Within ML-r²SCAN, a Ta3Zn/amorphous Al2O3 stack, with 7 O/nm² at the interface (remark: a learned potential made the glass) is found to have a unrelaxed work of separation of 2.05 J/m². bilayer NbTcTe4 was studied in ML-r²SCAN+rVV10 (remark: this method failed a lab check), where its work of separation equals 0.348 J/m².